Compound  Space group  System  Theory  Remark  Result
Bi2La3Te3  P63/mcm  -  ML-r2SCAN+rVV10  -  formation energy -1.4 eV per atom
In0.625Al0.25Ga0.125As/In0.25Al0.75As0.5Sb0.5 heterojunction, strained to InAs (001)  -  -  ML-HSE06 with spin–orbit coupling  this method failed a lab check  electron barrier from the first layer into the second 0.9 eV
scandium (Sc)  P63/mmc  aluminum dissolved at low concentration  ML-r2SCAN  -  heat of solution from its element -1.0 eV
β-AlGaO3/β-In0.25Ga1.75O3 on β-Ga2Te3(001)  -  -  an ML model of a dielectric-dependent hybrid with spin–orbit coupling  this method failed a lab check  electron barrier from the first layer into the second -1.0 eV
NiLiSbO4  Imma  -  ML-r2SCAN+U  -  formation energy -1.8 eV per atom
(011)-oriented Sn3TeS2 surface  Pnma  -  ML-r2SCAN+rVV10  -  ionization energy 4.7 eV
selenium(VI) oxide (SeO3)  R-3c  -  ML-r2SCAN  -  bulk modulus 158 GPa
(011)-oriented TiSi3CO2 surface  Immm  -  ML-r2SCAN  -  work function 4.8 eV
Cs4La3CeS8  R-3m  -  ML-r2SCAN+rVV10  -  bulk modulus 42 GPa
Nb2Co  I4/mmm  -  ML-r2SCAN  -  shear modulus 63 GPa
(20-21)-oriented WTiAs2 surface  P-6m2  -  ML-PBEsol  -  surface energy 1.9 J/m²
IrAg8O6  R-3  -  ML-PBEsol+U  without LO-TO splitting  highest zone-center phonon 570 cm⁻¹
C11Ag12ClNO4  P-1  -  ML-r2SCAN+rVV10  -  electron effective mass 0.8 electron masses
Zr2CoGa  Cm  -  ML-r2SCAN  -  plasma frequency 2.2 eV
rhombohedral potassium lanthanum sulfide (10-14) on a cubic SrPd2 (111) substrate  -  -  ML-r2SCAN+rVV10  this method failed a lab check  work of separation 1.1 J/m²
GaP1−xSbx (x = 0.75)/HgxCd1−xS (x = 0.6875) heterojunction, strained to InP (001)  -  -  ML-HSE06 with spin–orbit coupling  this method failed a lab check  electron barrier from the first layer into the second -1.2 eV